Estimates for ideal, clean interfaces

Calculations on a F-43m yttrium platinum antimonide (110)/Pnma yttrium scandate (100) stack with ML-predicted r²SCAN+rVV10 yield a W_sep of 1.19 J m⁻².
With ML-predicted r²SCAN+rVV10, we obtain for scandium(0001) on top of lithium aluminate (100) (remark: this method failed a lab check: a work of adhesion's change between two substrates) a W_sep of 1.04 J m⁻².
With ML-predicted r²SCAN+rVV10, we obtain for a Fm-3m Co2FeAl(111)/P6_3/mcm Zr5Si3(0001) stack a W_sep of 4.19 J m⁻².
With ML-predicted r²SCAN+rVV10, we obtain for a P-3c1 Mg4Nb2O9(0001)/R-3c gallium oxide (0001) stack a W_sep of 2.56 J m⁻².
Calculations on a Pm-3m Ti3InN(111)/Fm-3m potassium iodide (100) stack with ML-predicted r²SCAN+rVV10 (remark: this method failed a lab check: work of separation) yield a W_sep of 0.47 J m⁻².
Calculations on rhodium(001) on top of rutile-type titanium dioxide (100) with ML-predicted r²SCAN+rVV10 (remark: this method failed a lab check: a work of adhesion's change between two substrates) yield a W_sep of 1.26 J m⁻².
With ML-predicted r²SCAN+rVV10, we obtain for an I-42d magnesium silicon arsenide (001)/Pnma molybdenum trioxide (100) stack a W_sep of 0.81 J m⁻².
With ML-predicted r²SCAN+rVV10, we obtain for a P6_422 tantalum disilicide (0001)/Pm-3m SrMg(100) stack a W_sep of 2.04 J m⁻².